Machine-learning estimates for known or invented materials:

When the (010) surface of Y3Al3Si2 in Cmcm is calculated with ML-BEEF-vdW, on RPBE's structures, the adsorption energy of Cl by BEEF-vdW is -2.32 eV.
We ran ML-RPBE on a (0 1 0)-oriented Ba8Sr2Ga surface in C2/m and found that its adsorption energy of C by RPBE is 2.70 eV.
When the (0001) surface of Co2Sn3 in P-3m1 is calculated with ML-RPBE, the adsorption energy of CO by RPBE is -1.18 eV.
When a (1 1 3)-oriented HfTi2VCN3 surface in P4/mmm is calculated with an ML model of the study of adsorption in HSE06+D4 (starting from r²SCAN's structures), the adsorption energy of H by HSE06+D4 is -0.27 eV.